Estimates, from a fitted model

Table. ML-estimated bandgap [eV].
Ca2VO4 (calcium vanadium oxide) = 0.66
K2MgGe3Se8 = 2.21
Yb0.9Gd0.1V2BiO8 = 2.76
Li2ZnSi0.4Ge0.6Se4 = 2.25
Zn3SeO0.2Te1.8 = 1.83
KBiSO = 1.70
YSi0.5Ge0.5O3 = 4.51
AgPClF3 = 4.79